Values estimated by a neural network for materials that may not exist

When a (001)-oriented surface of K₂GeSe₂O₇ (P2₁/m) is calculated with ML-r2SCAN, the ionization potential (IP) is 5.23 eV. We ran ML-r2SCAN on a (100)-oriented surface of ordered Hf₀.₅Zr₀.₅O₂ (I4₁md) and found that its ionization potential (IP) is 7.55 eV. We ran ML-r2SCAN+rVV10 on the (110) surface of CdZnS2 (I-42d) and found that its ionization potential (IP) is 6.34 eV. We ran ML-r2SCAN on a (10-14)-oriented surface of NaTaN₂ (R-3m) and found that its ionization potential (IP) is 4.21 eV. When a (011)-oriented surface of CsRb₂F₃ (Immm) is calculated with ML-r2SCAN, the ionization potential (IP) is 5.43 eV. We ran ML-PBEsol on the (11-20) surface of AlBO3 (R-3c) and found that its ionization potential (IP) is 7.64 eV. We ran ML-r2SCAN on a (22-1)-oriented surface of GeSi₈As₇ (P2/m) and found that its ionization potential (IP) is 5.35 eV. We ran ML-r2SCAN on the (01-15) surface of Pd2Y2Se3 (R-3m) and found that its ionization potential (IP) is 4.21 eV. We ran ML-r2SCAN+rVV10 on the (110) surface of K5InS4 (Pbca) and found that its ionization potential (IP) is 3.36 eV. When a (20-1)-oriented surface of cesium iron(III) diphosphate (CsFeP₂O₇) (C2) is calculated with ML-r2SCAN+U, the ionization potential (IP) is 6.23 eV. When a (001)-oriented surface of Li₄PbRhO₆ (C2) is calculated with ML-r2SCAN, the ionization potential (IP) is 4.46 eV. When a (010)-oriented surface of magnesium metaborate (MgB₂O₄) (Fdd2) is calculated with ML-r2SCAN+U+rVV10, the ionization potential (IP) is 7.15 eV. When the (001) surface of Fe9O10 (P-1) is calculated with ML-r2SCAN+U+rVV10, the ionization potential (IP) is 4.57 eV. When the (11-20) surface of KAgF2 (P3m1) is calculated with ML-r2SCAN, the ionization potential (IP) is 5.22 eV. We ran ML-r2SCAN on the (121) surface of Mg2GeSe4 (Pnma) and found that its ionization potential (IP) is 6.05 eV. When a (010)-oriented surface of Ca₄TiAl₅SbO₁₆ (Cmm2) is calculated with ML-r2SCAN, the ionization potential (IP) is 6.23 eV.